Crystal, Space group, System, Method, Remark, Result
Mg3As6O6N8, P-3, -, ML-r²SCAN, without LO-TO splitting, highest zone-center phonon 1004 cm⁻¹
ErFeZn2 intermetallic, P4/nmm, (103) face, ML-RPBE, -, adsorption energy of Cl by RPBE -2.2 eV
bcc Ti, -, Ge in dilute solid solution, ML-r²SCAN, -, heat of solution from its element -1.5 eV
tin tantalum oxide Sn2Ta2O7, P2/c, -, ML-r²SCAN, -, hole mass 1.7 m_e
magnesium vanadium oxide Mg2V2O7, P-1, -, ML-r2SCAN+U, -, bulk modulus 91 GPa
Nb5Pd4Pt6 intermetallic, P4_2/n, (001) face, ML-r²SCAN, -, surface energy 2.1 J/m²
Be2Ge2As3P, C2, point defect V(As), ML-r2SCAN with HSE06 band edges, further charges may be stable, transition level above valence band (0/-1) 0.7 eV
lanthanum nickel yttrium sulfide LaNiYS3, Cmcm, -, ML-HSE06, -, estimated band gap 1.0 eV